Estimates, from a fitted model

The room-temperature ML-estimated elastic constant c33 of Mg₀.₉₇Co₀.₀₃O₂H₂ is 60 gigapascals.

The room-temperature ML-estimated elastic constant c33 of HgO₀.₀₂Cl₀.₉₈ is 66 gigapascals.